# ML estimates for materials that may not exist

ML-r2SCAN meta-GGA predicts that orthorhombic calcium hafnium scandium selenide (Ca6Hf2Sc21Se9) (No. 44) has an interband ε2 (1.25 eV) of 21.